Crystal & Space group & Functional & Reflectance (550 nm) [%] \\
\hline
Sc2GaB6 & Pbam & ML-r²SCAN & 42.9 \\
Ta6BeAl2 & P-62m, no. 189 & ML-r²SCAN & 54.2 \\
CrP2 & C2/m & ML-r²SCAN & 47.3 \\
MgRh4Zn2Sn & P4/mmm, no. 123 & ML-r²SCAN & 52.6 \\
Ca4Mn3Cu3Ag5Po4 & Amm2, no. 38 & ML-r²SCAN & 46.3 \\
TiPtAg2 & F-43m, no. 216 & ML-r²SCAN & 49.3 \\
BeSi6Ni2Mo12 & P3m1, no. 156 & ML-r²SCAN & 56.0 \\
Sc6Nb6SiTc3Rh3 & R3m, no. 160 & ML-r²SCAN & 57.9 \\
Au3NiPd2 & Pm & ML-r²SCAN & 60.7 \\
Zn6BC3 & P21/m, no. 11 & ML-r²SCAN & 41.6 \\
Pd4Ge3Au & Pm, no. 6 & ML-r²SCAN & 58.3 \\
Ca2YAl12Rh & P4/mmm, no. 123 & ML-r²SCAN & 59.8 \\
Mg4Ag2BPt16 & I41/amd, no. 141 & ML-r²SCAN & 65.4 \\
Ca2AlAu & P4mm, no. 99 & ML-r²SCAN & 64.9 \\
Au2Cu & I4/mmm, no. 139 & ML-r²SCAN & 63.1 \\
Ca8GaAg4P3 & P4mm, no. 99 & ML-r²SCAN & 40.5 \\
DyPu2O4W & P4/mmm, no. 123 & ML-r²SCAN & 33.0 \\
La2PdSn3 & Cm, no. 8 & ML-r²SCAN & 53.3 \\
CoIrCuGe & F-43m, no. 216 & ML-r²SCAN & 56.2 \\
Mn2NbGe4Pt2I & I4/mmm, no. 139 & ML-r²SCAN & 47.9 \\
HgInAsSe & P-4m2, no. 115 & ML-r²SCAN+rVV10 & 33.6 \\
Sr2Pd3Ga4Al & P-4m2, no. 115 & ML-r²SCAN & 66.8 \\
ZrHfInGa & P4mm, no. 99 & ML-r²SCAN & 47.3 \\
Ge3Ru & Immm, no. 71 & ML-r²SCAN & 50.1 \\
NbMoPd6 & Pmm2, no. 25 & ML-r²SCAN & 60.4 \\
BaMn2Zn2Ge2 & R-3m, no. 166 & ML-r²SCAN & 49.1 \\
Zr6AgZn5 & Immm, no. 71 & ML-r²SCAN & 54.1 \\
Ag5Au & Amm2 & ML-r²SCAN & 92.0 \\
ScPdAg & P-62m, no. 189 & ML-r²SCAN & 46.8 \\
LaY2Cu4Sn2 & Pmm2, no. 25 & ML-r²SCAN & 49.5 \\
TiPt3B & P4mm & ML-r²SCAN & 56.8 \\
La2MgFe & Pnma, no. 62 & ML-r²SCAN & 59.1 \\